Machine-learning estimates, not calculations

formula  theory  remark  interfacial work of separation [J/m2]
Immm CsS(010) on P-3m1 CaO2H2(0001)  surrogate r2SCAN+rVV10  -  0.23
P4/nmm HfSiS(001) on Fm-3m TaN(100)  surrogate r2SCAN+rVV10  -  1.24
Y₂Si₂O₇(111)–Ir(111) interface  surrogate r2SCAN+rVV10  this method failed a lab check: a work of adhesion's change between two substrates  0.93
Pm-3m ThRh3(111) on I41/amd Sn(100)  surrogate r2SCAN+rVV10  -  3
PbS(100) [Fm-3m] deposited on MgB₄(001) [Pnma]  surrogate r2SCAN+rVV10  -  1.27
Pm-3m YMg(110) on Fd-3m Si(111)  surrogate r2SCAN+rVV10  this method failed a lab check: work of separation  2.85
NbN(10-10) [P-6m2] deposited on SrZnO₂(001) [Pnma]  surrogate r2SCAN+rVV10  this method failed a lab check: work of separation  1.53
In(101) [I4/mmm] deposited on Nd₂O₂Se(0001) [P-3m1]  surrogate r2SCAN+rVV10  this method failed a lab check: work of separation  0.64